LaRu2 on diamond(110); ML-r2SCAN with HSE06 band edges (remark: this method failed a lab check); n-type barrier height 4.1 eV
VP on GaN(10-10); ML-r2SCAN with HSE06 band edges (remark: this method failed a lab check); n-type barrier height 0.8 eV
La₃S₄ deposited on Si(110); ML-r2SCAN with HSE06 band edges (remark: this method failed a lab check); n-type barrier height 0.4 eV
RhPb deposited on AlGaN₂(0001̄); ML-r2SCAN with HSE06 band edges (remark: this method failed a lab check); n-type barrier height 3.0 eV